# ML estimates for possibly hypothetical materials (not simulated directly)

With ML-r2SCAN, we obtain for the (110) face of BeZn2MgO4 in Pmn2_1, No. 31 an ionization potential of 6.21 eV.